Surrogate-model predictions

Within surrogate hybrid DFT (HSE06), the Cu_i-Br_O complex in alpha-quartz SiO2 (remark: shallow levels aren't counted) is found to have a transition level above valence band (+3/+2) of 0.74 eV.
The O_i-Ba_Ga complex in zinc-blende GaP was studied in ML-hybrid DFT (HSE06) (remark: shallow levels aren't counted), where its transition level above valence band (+1/0) equals 0.38 eV.
Within estimated hybrid DFT (HSE06), Ga on Al's site next to interstitial H in zinc-blende AlAs (F-43m) (remark: shallow levels aren't counted) is found to have a transition level above valence band (+1/-1) of 1.06 eV.
The Ta_Zr-Ba_Zr complex in monoclinic ZrO2 (P21/c, no. 14) was studied in surrogate hybrid DFT (HSE06) (remark: shallow levels aren't counted), where its transition level above valence band (-1/-2) equals 4.94 eV.
The S_O-La_Zn complex in InGaZnO4 (P2/m, no. 10) (modeled as an ordered alloy) was studied in surrogate hybrid DFT (HSE06) (remark: shallow levels aren't counted), where its transition level above valence band (+3/+1) equals 0.86 eV.
Within surrogate hybrid DFT (HSE06), the La_Si-Au_Si complex in c-Si (remark: shallow levels aren't counted) is found to have a transition level above valence band (0/-1) of 0.9 eV.
Interstitial Cu next to interstitial H in beta-Ga2O3 (C2/m) was studied in estimated hybrid DFT (HSE06) (remark: shallow levels aren't counted), where its transition level above valence band (+3/+2) equals 1.47 eV.
Ba on Hf's site next to interstitial N in monoclinic HfO2 (P21/c) was studied in estimated hybrid DFT (HSE06) (remark: shallow levels aren't counted), where its transition level above valence band (-3/-5) equals 4.17 eV.
Within ML-predicted hybrid DFT (HSE06), the Hf_Al-As_Al complex in wurtzite AlN (P63mc, no. 186) (remark: shallow levels aren't counted) is found to have a transition level above valence band (-2/-3) of 5.45 eV.
Within ML-hybrid DFT (HSE06), the Mn_i-Al_Zn complex in wurtzite ZnO (P63mc, no. 186) (remark: shallow levels aren't counted) is found to have a transition level above valence band (+2/+1) of 1.53 eV.
The Mo_Ga-Cu_Ga complex in zinc-blende GaAs (F-43m, no. 216) was studied in ML-estimated hybrid DFT (HSE06) (remark: shallow levels aren't counted), where its transition level above valence band (0/-1) equals 0.65 eV.
Within ML-hybrid DFT (HSE06), C on O's site next to La on Be's site in wurtzite BeO (P63mc) (remark: shallow levels aren't counted) is found to have a transition level above valence band (+5/+4) of 0.28 eV.
The V_O-Te_O complex in alpha-SnO (P4/nmm, no. 129) was studied in ML-estimated hybrid DFT (HSE06) (remark: shallow levels aren't counted), where its transition level above valence band (+2/0) equals 0.3 eV.
Within ML-predicted hybrid DFT (HSE06), the Hf_Si-C_O complex in Si2N2O (Cmc21, no. 36) (remark: shallow levels aren't counted) is found to have a transition level above valence band (+2/+1) of 0.57 eV.
Within estimated hybrid DFT (HSE06), the O_i-Ga_Mo complex in molybdenite (MoS2) (P63/mmc, no. 194) (remark: shallow levels aren't counted) is found to have a transition level above valence band (-2/-3) of 1.22 eV.
Within surrogate hybrid DFT (HSE06), the Li_Zr-Al_Zr complex in ordered Hf0.5Zr0.5O2 (Pc, no. 7) (modeled as an ordered alloy) (remark: shallow levels aren't counted) is found to have a transition level above valence band (-2/-4) of 2.07 eV.
Within estimated hybrid DFT (HSE06), the Cr_i-Ti_Si complex in 4H-SiC (remark: shallow levels aren't counted) is found to have a transition level above valence band (0/-1) of 2.98 eV.
Within ML-estimated hybrid DFT (HSE06), the Zr_O-Ti_Si complex in ZrSiO4 (I41/amd, no. 141) (remark: shallow levels aren't counted) is found to have a transition level above valence band (+6/+4) of 1.58 eV.
Within surrogate hybrid DFT (HSE06), the Ni_i-Na_i complex in hexagonal La2O3 (P-3m1, no. 164) (remark: shallow levels aren't counted) is found to have a transition level above valence band (0/-1) of 4.84 eV.
Within estimated hybrid DFT (HSE06), C on B's site next to W on B's site in h-BN (P63/mmc) (remark: shallow levels aren't counted) is found to have a transition level above valence band (-1/-2) of 5.29 eV.
Within surrogate hybrid DFT (HSE06), the V_N-La_Si complex in beta-Si3N4 (remark: shallow levels aren't counted) is found to have a transition level above valence band (-1/-2) of 3.96 eV.
Within surrogate hybrid DFT (HSE06), Al on Ge's site next to In on Ge's site in diamond-cubic Ge (Fd-3m) (remark: shallow levels aren't counted) is found to have a transition level above valence band (-1/-2) of 0.37 eV.
The Cu_i-Sb_Hf complex in hafnon (HfSiO4) was studied in estimated hybrid DFT (HSE06) (remark: shallow levels aren't counted), where its transition level above valence band (0/-1) equals 5.84 eV.
Within ML-predicted hybrid DFT (HSE06), the Y_Al-Sn_Al complex in α-Al2O3 (R-3c, no. 167) (remark: shallow levels aren't counted) is found to have a transition level above valence band (-1/-2) of 8.04 eV.
Within estimated hybrid DFT (HSE06), the Sn_Ga-Cu_Ga complex in CuAu-I ordered In0.5Ga0.5As (modeled as an ordered alloy) (remark: shallow levels aren't counted) is found to have a transition level above valence band (0/-1) of 0.08 eV.
The Li_i-Cu_i complex in alpha-GaN was studied in surrogate hybrid DFT (HSE06) (remark: shallow levels aren't counted), where its transition level above valence band (+2/0) equals 2.58 eV.
Within ML-predicted hybrid DFT (HSE06), the Mn_i-Al_In complex in c-In2O3 (remark: shallow levels aren't counted) is found to have a transition level above valence band (+4/+3) of 0.66 eV.
Within ML-estimated hybrid DFT (HSE06), the O_i-Cl_O complex in quartz-type GeO2 (remark: shallow levels aren't counted) is found to have a transition level above valence band (+2/+1) of 0.48 eV.
Hf on Sc's site next to interstitial Ni in cubic Sc2O3 (Ia-3) was studied in surrogate hybrid DFT (HSE06) (remark: shallow levels aren't counted), where its transition level above valence band (+1/0) equals 5.02 eV.
Within estimated hybrid DFT (HSE06), the Bi_Ge-Ba_Si complex in zinc-blende Si0.5Ge0.5 (F-43m, no. 216) (modeled as an ordered alloy) (remark: shallow levels aren't counted) is found to have a transition level above valence band (+1/0) of 0.43 eV.
Within ML-estimated hybrid DFT (HSE06), the Y_Sr-Mn_Ti complex in tetragonal SrTiO3 (remark: shallow levels aren't counted) is found to have a transition level above valence band (+3/+2) of 0.45 eV.
The Cu_i-Cr_i complex in ZnTe (F-43m, no. 216) was studied in ML-hybrid DFT (HSE06) (remark: shallow levels aren't counted), where its transition level above valence band (+2/+1) equals 0.51 eV.